Surrogate-model predictions

At the estimated HSE06 hybrid DFT level, the (Sc_{Ga}–C_{i}) defect complex in wurtzite GaN (P6_3mc) shows a binding energy (positive if they attract) (Fermi level at the conduction band's bottom) of 0.65 eV.
At the ML-estimated HSE06 hybrid DFT level, the (Al_{Si}–O_{N}) defect complex in β-Si3N4 shows a binding energy (positive if they attract) (between neutral defects) of 4.84 eV.
At the ML-estimated HSE06 hybrid DFT level, Fe on Hf's site next to P on Hf's site in monoclinic HfO2 (P21/c) shows a binding energy (positive if they attract) (between neutral defects) of 3.58 eV.
At the ML-HSE06 hybrid DFT level, the (Ag_{Ti}–Al_{Ti}) defect complex in anatase TiO2 (I4_1/amd) shows a binding energy (positive if they attract) (Ag_Ti(-1) + Al_Ti(-1) → Ag_Ti–Al_Ti(-2)) of 0.33 eV.
According to surrogate HSE06 hybrid DFT, N on Te's site next to a vacancy of Te in zinc-blende CdTe (F-43m) has a binding energy (positive if they attract) (N_Te(-1) + v_Te(+2) → N_Te–v_Te(+1)) of 0.67 eV.
At the estimated HSE06 hybrid DFT level, the (Pt_{Ge}–Sb_{Ge}) defect complex in Ge-I shows a binding energy (positive if they attract) (Pt_Ge(-1) + Sb_Ge(+1) → Pt_Ge–Sb_Ge(0)) of 0.47 eV.
At the surrogate HSE06 hybrid DFT level, N on Si's site next to O on C's site in 4H-SiC (P63mc) shows a binding energy (positive if they attract) (N_Si(0) + O_C(+1) → N_Si–O_C(+1)) of 3.44 eV.
At the surrogate HSE06 hybrid DFT level, the (Cr_{i}–Fe_{i}) defect complex in cubic diamond (C) shows a binding energy (positive if they attract) (Cr_i(-1) + Fe_i(0) → Cr_i–Fe_i(-1)) of 2.68 eV.